Estimated by a model fitted to DFT

ML-predicted HSE06 run on monoclinic HfO2 in P21/c, nearest-neighbor pair of niobium substituting for hafnium and carbon on the hafnium site finished: reaction energy gain for C_Hf(+2) + Nb_Hf(+1) → C_Hf–Nb_Hf(+3) = 0.19 eV